Within ML-r2SCAN+rVV10 with HSE06 band edges, the KErS2 (10-14) [R-3m]/NdBO3 (011) [Pnma] heterojunction (remark: 4f levels left out) is found to have a valence band step from NdBO3 to KErS2 of 1.88 eV.
Within ML-r2SCAN+rVV10 with HSE06 band edges, the InP (110) [F-43m]/BaSnO3 (100) [Pm-3m] heterojunction is found to have a valence band step from BaSnO3 to InP of 1.96 eV.
Within ML-r2SCAN+rVV10 with HSE06 band edges, the SnO (001) [P4/nmm]/CuInSe2 (110) [I-42d] heterojunction is found to have a valence band step from CuInSe2 to SnO of 0.39 eV.
the AgCoO2 (10-10) [P63/mmc]/Si2N2O (100) [Cmc21] heterojunction, lattice match 2 was studied in ML-r2SCAN+rVV10 with HSE06 band edges, where its valence band step from Si2N2O to AgCoO2 equals 0.96 eV.
Within ML-r2SCAN+rVV10 with HSE06 band edges, the SiC2N4 (111) [Pn-3m]/Bi2OS2 (001) [P4/nmm] heterojunction is found to have a valence band step from Bi2OS2 to SiC2N4 of -1.15 eV.
the MnF2 (101) [P42/mnm]/GaAs (100) [F-43m] heterojunction was studied in ML-r2SCAN+rVV10 with HSE06 band edges, where its valence band step from GaAs to MnF2 equals -2.36 eV.
Within ML-r2SCAN+rVV10 with HSE06 band edges, Pm-3m CsPbCl3(100) on F-43m GaSb(110) is found to have a valence band step from GaSb to CsPbCl3 of -1.17 eV.
Within ML-r2SCAN+rVV10 with HSE06 band edges, the CdS (100) [F-43m]/MoO3 (100) [Pnma] heterojunction is found to have a valence band step from MoO3 to CdS of 2.45 eV.